These calculated values have been blurred a little, so none is exact.

Question: For Pt migration by the vacancy mechanism in ZrN (Fm-3m, rock-salt, on Zr's site, paired with a vacancy of Zr), what is the maximum saddle-point energy of jumps in which the solute moves in approximate DFT (r2SCAN)? Answer: about 3.1 eV.
System: Al-vacancy-assisted migration of Al-site Cu in fcc Al (#225); functional: approximate DFT (r2SCAN); maximum saddle-point energy of jumps in which the solute moves: about 0.48 eV.
For reference, the approximate DFT (r2SCAN) maximum saddle-point energy of jumps in which the solute moves for B-vacancy-assisted migration of B-site Al in zinc-blende BN (#216, q=-3) is about 0.50 eV.
Result for Ga-vacancy-assisted migration of Ga-site Ge in β-Ga₂O₃ (#12, q=-2), approximate hybrid DFT (HSE06) level, maximum saddle-point energy of jumps in which the solute moves: 2.63 eV.
